Neural-network predictions (not calculations).

Formula  Symmetry  Case  Functional  Remark  Result
rhombohedral GaGeS  R-3m  (10-14)-oriented surface  ML-r2SCAN  -  E_vac − E_VBM 5.18 eV
rhombohedral Ta₇CGe₁₆  R3  (10-17)-oriented surface  ML-RPBE  -  RPBE-calculated hydrogen adsorption energy ΔE_H* -0.14 eV
monoclinic Be₁₆Cr₇WN₂₄  Pm  -  ML-r2SCAN  -  estimated bandgap energy 0.05 eV
monoclinic LaWN₃  C2/c  -  ML-r2SCAN  without LO-TO splitting  highest optical phonon frequency at Γ 1026 cm^-1
CsLiCeBr6  P-31c  -  ML-r²SCAN+rVV10  -  effective mass of electrons 48 mₑ
crystalline TaZrN₂–hafnium oxide interface  -  -  ML-r2SCAN  a learned potential made the glass; this method failed a lab check  EWF 4.29 eV
Ba2SiTe10Mo4Se2  P3m1  -  ML-r2SCAN  -  effective mass of electrons 0.62 mₑ
Hg0.375Cd0.625S/Al0.8125Ga0.1875As0.5Sb0.5 on InP(001)  -  -  ML-HSE06 with spin–orbit coupling  this method failed a lab check  valence-band offset (first layer minus the second layer) -1.12 eV